Neural-network predictions.

Formula; Symmetry; Theory; Electron effective mass [m_e]
Na3AgTh2Te6; C2/m; ML-r2SCAN+rVV10; 0.81
monoclinic BaZn2In2As4; C2/m; ML-r2SCAN+rVV10; 0.226
orthorhombic ordered Te0.5S1.5Sr; Immm; ML-r2SCAN+rVV10; 0.29
CsSi3BP4; P1; ML-r2SCAN+rVV10, without spin-orbit coupling, over all directions; 0.63
trigonal CsBaMoCl6; P312; ML-r2SCAN+U+rVV10; 7.2
cubic Ra2YOsO6; Fm-3m; ML-HSE06 with spin-orbit coupling where it matters, over all directions; 0.67
C10H6F4AlNSe2; P-1; ML-r2SCAN+rVV10; 3.7
trigonal Li2BaNiH8; P-3m1; ML-r2SCAN meta-GGA; 0.46
orthorhombic Ni3Mo3Cl2O20; Pbcn; ML-r2SCAN+U; 14.5
triclinic C14H12N2O4SeZn; P-1; ML-r2SCAN+rVV10; 7.2
monoclinic K2Na3TlBr6; C2/m; ML-r2SCAN+rVV10; 0.75
Cs2Sn3Se4; Fddd; ML-r2SCAN meta-GGA; 0.57
tetragonal ordered Na0.75Li0.25Br; I4/mmm; ML-r2SCAN meta-GGA; 0.34
monoclinic ordered TiI0.5Br1.5; C2/m; ML-r2SCAN+rVV10; 5.2
Sc2SF4; P42/mnm; ML-r2SCAN meta-GGA; 1.60
triclinic S14N4Cl4F6; P-1; ML-r2SCAN+rVV10; 5.4
RbIn(SeO4)2; C2/m; ML-r2SCAN meta-GGA; 0.55
monoclinic Ag3TeI; P21/m; ML-r2SCAN+rVV10; 0.182
triclinic BaMg2(BO3)2; P-1; ML-r2SCAN meta-GGA; 0.53
monoclinic SrBiGaSe4; P21/m; ML-r2SCAN+rVV10; 0.46
tetragonal HfAuPO6; P42nm; ML-r2SCAN meta-GGA; 1.24
monoclinic BaScSiO4F; C2/c; ML-r2SCAN meta-GGA; 2.77
Ba3RuO6; P21/c; ML-r2SCAN meta-GGA; 4.2
LiAlS2O8; Pc; ML-r2SCAN meta-GGA; 0.59
Tl5Hg2I4Br5; I4/mcm; ML-r2SCAN+rVV10; 0.56
rhombohedral Na4ZnP2; R-3m; ML-r2SCAN meta-GGA; 0.28
HoNbO3; Pca21; ML-r2SCAN+U; 2.41
monoclinic K3Np2CeSe6; C2/m; ML-r2SCAN+rVV10; 0.66
monoclinic KIrP2Se5S2; C2; ML-r2SCAN+rVV10; 0.90
triclinic GaAgTe3Mo2O14; P1; ML-r2SCAN meta-GGA; 3.9
Ta3H27C24O11; Cc; ML-r2SCAN+rVV10; 14.4
triclinic Rb3KMg2Sn2; P-1; ML-r2SCAN meta-GGA; 0.29